Output of a DFT surrogate for materials that may not exist (not first-principles results).

amorphous B76Ta24 oxide by ML-r2SCAN+rVV10 (remark: a learned potential made the glass) -> modulus of elasticity in tension 49.0 GPa